Properties predicted by machine learning (not first-principles results).

Calculations on BiSbB₆O₁₂ (P2, No. 3) with ML-r2SCANh yield a high-frequency dielectric constant of 3.11.